Estimated by a model fitted to DFT

Crystal	Theory	Remark	Result
film of TiSi2 (021) [Cmcm] on NdGaO3 (001) [Pnma]	surrogate r²SCAN+rVV10	this method failed a lab check: work of separation	work per unit area to separate the interface into two free surfaces 1.47 J/m²
film of Cu2CdGeTe4 (001) [I-42m] on LiAlGe (110) [F-43m]	surrogate r²SCAN+rVV10	-	work per unit area to separate the interface into two free surfaces 0.8 J/m²
interface between Ca (111) and ThO2 (110) (fluorite structure)	surrogate r²SCAN+rVV10	this method failed a lab check: a work of adhesion's change between two substrates	reversible work per unit area to separate the interface into two free surfaces 1.04 J/m²
film of Nb5B6 (010) [Cmmm] on Ag2SiS3 (001) [P2_1/c]	surrogate r²SCAN+rVV10	this method failed a lab check: work of separation	work per unit area to separate the interface into two free surfaces 2.12 J/m²
I4/mmm Th2N2Te(101) on R-3m KPrO2(0001)	surrogate r²SCAN+rVV10	-	work per unit area to separate the interface into two free surfaces 0.6 J/m²
film of FeNi3 (100) [Pm-3m] on TiSi2 (001) [Cmcm]	surrogate r²SCAN+rVV10	-	work per unit area to separate the interface into two free surfaces 4.51 J/m²
film of Zr3O (10-11) [R-3c] on ZrSiS (001) [P4/nmm]	surrogate r²SCAN+rVV10	-	work per unit area to separate the interface into two free surfaces 2.03 J/m²
film of Ga2O3 (100) [C2/m] on NiO (100) [Fm-3m]	surrogate r²SCAN+rVV10	-	work per unit area to separate the interface into two free surfaces 2.24 J/m²
Pbca HfO2(001) on P212121 ZnO2H2(101)	surrogate r²SCAN+rVV10	-	work per unit area to separate the interface into two free surfaces 1.25 J/m²
film of CoPt (101) [P4/mmm] on CuInSe2 (101) [I-42d]	surrogate r²SCAN+rVV10	this method failed a lab check: work of separation	work per unit area to separate the interface into two free surfaces 1.7 J/m²
film of TbHg (100) [Pm-3m] on Ta2B (001) [I4/mcm]	surrogate r²SCAN+rVV10	-	work per unit area to separate the interface into two free surfaces 3.48 J/m²
film of PdCoO2 (01-12) [R-3m] on Cu2HgGeS4 (110) [I-42m]	surrogate r²SCAN+rVV10	this method failed a lab check: work of separation	work per unit area to separate the interface into two free surfaces 0.86 J/m²
film of V3Si (110) [Pm-3n] on YGa2 (10-11) [P6/mmm]	surrogate r²SCAN+rVV10	-	work per unit area to separate the interface into two free surfaces 3.27 J/m²
P21/c Ag2SiS3(10-1) on Fd-3m Ag2MoO4(111)	surrogate r²SCAN+rVV10	-	work per unit area to separate the interface into two free surfaces 0.67 J/m²
film of Cu2ZnGeSe4 (101) [I-42m] on ZnSiO3 (110) [C2/c]	surrogate r²SCAN+rVV10	-	work per unit area to separate the interface into two free surfaces 0.69 J/m²
film of TiAl3 (001) [I4/mmm] on RbNdSe2 (0001) [R-3m]	surrogate r²SCAN+rVV10	this method failed a lab check: work of separation	work per unit area to separate the interface into two free surfaces 0.38 J/m²
film of Zr2Ni (110) [I4/mcm] on RbLuS2 (0001) [R-3m]	surrogate r²SCAN+rVV10	this method failed a lab check: work of separation	work per unit area to separate the interface into two free surfaces 0.34 J/m²
film of Na (100) [Im-3m] on Ca4Bi2O (001) [I4/mmm]	surrogate r²SCAN+rVV10	this method failed a lab check: work of separation	work per unit area to separate the interface into two free surfaces 0.37 J/m²
Cmcm ZrGe2(010) on R-3m Bi2Te2Se(0001)	surrogate r²SCAN+rVV10	this method failed a lab check: work of separation	work per unit area to separate the interface into two free surfaces 1.05 J/m²
film of BaAg5 (10-10) [P6/mmm] on ZnWO4 (110) [P2/c]	surrogate r²SCAN+rVV10	this method failed a lab check: work of separation	work per unit area to separate the interface into two free surfaces 1.75 J/m²
film of Ni3Se2 (10-11) [R32] on LaPd3 (100) [Pm-3m]	surrogate r²SCAN+rVV10	-	work per unit area to separate the interface into two free surfaces 2.17 J/m²
film of Sr (0001) [P6_3/mmc] on SrS (100) [Fm-3m]	surrogate r²SCAN+rVV10	this method failed a lab check: work of separation	work per unit area to separate the interface into two free surfaces 0.47 J/m²
film of YCu5 (10-10) [P6/mmm] on ScAl3 (111) [Pm-3m]	surrogate r²SCAN+rVV10	-	work per unit area to separate the interface into two free surfaces 2.65 J/m²
film of TaB (001) [Cmcm] on SrNb4O6 (001) [P4/mmm]	surrogate r²SCAN+rVV10	-	work per unit area to separate the interface into two free surfaces 2.45 J/m²